Crystal	Space group	Method	Remark	Result
TiAl(001) [P4/mmm] contact to SrS(100) [Fm$\bar{3}$m], fit 2	-	ML-r2SCAN+rVV10 with HSE06 band edges	this method failed a lab check	n-type barrier height 0.15 eV
orthorhombic RbLaSe$_{2}$O$_{6}$	Pnma	ML-HSE06	-	estimated bandgap energy 5.53 eV
infinite-layer CuCaO$_{2}$ (101)	-	ML-r2SCAN	-	E$_{vac}$ − E$_{VBM}$ 4.52 eV
Ni2B on AlP(001)	-	ML-r2SCAN	-	areal energy density of the interface 1.24 J/m²
largely disordered LuNb on amorphous Al2O3	-	ML-r2SCAN	a learned potential made the glass; this method failed a lab check	EWF 3.38 eV
NV on amorphous Al2O3	-	ML-r2SCAN	a learned potential made the glass; this method failed a lab check	EWF 3.87 eV
In$_{0.375}$Ga$_{0.625}$As$_{0.9375}$Sb$_{0.0625}$/In$_{0.25}$Al$_{0.625}$Ga$_{0.125}$As heterojunction, strained to GaAs (001)	-	ML-HSE06 + spin-orbit coupling	this method failed a lab check	conduction band step from In$_{0.375}$Ga$_{0.625}$As$_{0.9375}$Sb$_{0.0625}$ to In$_{0.25}$Al$_{0.625}$Ga$_{0.125}$As 0.62 eV
InP0.125Sb0.875/In0.1875Al0.8125As0.375Sb0.625 on GaSb(110)	-	ML-HSE06 + spin-orbit coupling	this method failed a lab check	valence band step from In$_{0.1875}$Al$_{0.8125}$As$_{0.375}$Sb$_{0.625}$ to InP$_{0.125}$Sb$_{0.875}$ 0.72 eV